Predictions of a model fitted to DFT for materials that may not exist (not calculations).

Within ML-r2SCAN+U and HSE06, H<sub>4</sub>Ni<sub>3</sub>O<sub>5</sub> [#13] is found to have an ε<sub>∞</sub> of 3.4.
Within ML-r2SCAN and HSE06, barium metaniobate [#55] is found to have an ε<sub>∞</sub> of 4.6.
Ga<sub>3</sub>N<sub>3</sub>O<sub>9</sub>Ra<sub>3</sub>Te<sub>2</sub> [#38] was studied in ML-HSE06, where its ε<sub>∞</sub> equals 3.7.
Within ML-HSE06, CaCe<sub>2</sub>Se<sub>4</sub> [#122] is found to have an ε<sub>∞</sub> of 7.1.
Within ML-HSE06, on the structure from r2SCAN+U, Am4Gd4Cu4ZrTiO20 [P-1] is found to have an ε<sub>∞</sub> of 4.9.
Within ML-HSE06, AsBi<sub>8</sub>LiMg<sub>3</sub>O<sub>24</sub>V<sub>3</sub> [#2] is found to have an ε<sub>∞</sub> of 5.1.
Bi<sub>2</sub>CsO<sub>6</sub>V [#29] was studied in ML-HSEsol, where its ε<sub>∞</sub> equals 4.0.
Sr3B2Se6 [C2/c] was studied in ML-r2SCAN and r2SCAN+rVV10, where its ε<sub>∞</sub> equals 5.0.
Within ML-r²SCAN, BaSrNb2O7 [P-1] is found to have an ε<sub>∞</sub> (r2SCAN) of 4.2.
Within ML-r²SCAN, tin sesquioxide [#148] is found to have an ε<sub>∞</sub> (r2SCAN) of 4.4.
Within ML-r2SCAN+U+rVV10 and HSE06, CaCl<sub>6</sub>NpRb [#163] is found to have an ε<sub>∞</sub> of 2.5.
Al<sub>5</sub>In<sub>5</sub>Se<sub>9</sub>Te<sub>6</sub> [#43] was studied in ML-r²SCAN, where its ε<sub>∞</sub> equals 6.6.